InₓGa₁₋ₓAs (x = 0.125)–In₀.₂₅Al₀.₇₅As₀.₈₇₅Sb₀.₁₂₅ heterointerface grown on GaAs(001) by ML-HSE06 with spin–orbit coupling (remark: this method failed a lab check) → conduction band offset Ec(second layer) − Ec(first layer) 0.28 eV
In₀.₈₁₂₅Ga₀.₁₈₇₅As₀.₃₇₅P₀.₆₂₅–AlₓGa₁₋ₓAs (x = 0.125) heterointerface grown on InP(001) by ML-HSE06 with spin–orbit coupling (remark: this method failed a lab check) → conduction band offset Ec(second layer) − Ec(first layer) 0.14 eV
InₓAl₁₋ₓAs (x = 0.875)–InₓAl₁₋ₓSb (x = 0.375) heterointerface grown on InP(001) by ML-HSE06 with spin–orbit coupling (remark: this method failed a lab check) → conduction band offset Ec(second layer) − Ec(first layer) 0.86 eV
AlAs₁₋ₓPₓ (x = 0.5625)–AlP heterointerface grown on GaAs(110) by ML-HSE06 with spin–orbit coupling (remark: this method failed a lab check) → conduction band offset Ec(second layer) − Ec(first layer) -0.14 eV